Estimates, from a fitted model

ML-estimated bulk modulus [gigapascals]
Mn4B6O13 192
SrGeS3 (Pnma, no. 62) 38.5
NbCr2VO8 118
SiSbCdAs 64
erbium niobate 180
VI4O15 29.3
Co4B5 268
magnesium germanide MgGe 54